# Values estimated by a neural network for known or invented materials (not simulated directly)

When rhombohedral Ag3AsSe3 [R3c] is calculated with ML-r²SCAN and r²SCAN+rVV10, the static dielectric constant is 12.1.
When TiN(001)/Al-ended 211 MAX-structured Ti2AlN(0001) is calculated with ML-r²SCAN+rVV10 (remark: this method failed a lab check), the work of separation is 1.54 J/m².